Estimates, from a fitted model

ML-estimated bandgap [eV]:
Li4.48Al0.52TeO6, 4.91
RbHgBr$_{0.45}$Cl$_{2.55}$, 3.33
As$_2$BiO$_8$Tm, 3.72
La$_{0.4}$Nd$_{0.6}$VO$_4$, 3.42
Al0.78B0.22N, 5.95
KGeTaS$_{4.7}$Se$_{0.3}$, 1.87
Sr$_2$V$_3$S$_5$O$_{18}$ (Pnma), 2.43
BaHfSc6O12, 5.20
Cs2BaNb2Se11, 1.51
CsNbW$_{0.97}$Mo$_{0.03}$O$_6$, 3.39
GeS$_{0.9}$Se$_{0.1}$, 1.55
BaTl$_2$Mo$_2$O$_8$, 3.65
CaTa$_2$Zn$_6$N$_8$, 2.54
HfMn$_{0.47}$Zn$_{0.53}$N$_2$, 1.83
Zr$_{0.83}$Sc$_{0.17}$O$_{1.9091}$, 5.16
NbCu$_3$Se$_{0.3}$S$_{3.7}$, 2.51
CaAl$_{0.03}$B$_{5.97}$, 1.32
Al$_{0.02}$Ga$_{0.98}$N (F$\bar{4}$3m), 3.28
Pr$_3$Sb$_4$Pt$_3$ (I$\bar{4}$3d), 0.40
K$_4$SiS$_4$ (Pnma), 3.68
AgEu2S18Sb9Zr, 1.07
SrCoSb$_6$, 0.19
KGa$_3$O$_5$, 4.55
CsPbBr2.11Cl0.89 (Pnma), 2.46